{"formula": "P-3m1 Pr2O3(0001) on P-6m2 GaSe(0001)", "xc": "ML-r2SCAN+rVV10 with HSE06 band edges", "remark": "4f levels left out", "valence offset (film less substrate) [eV]": -1.0}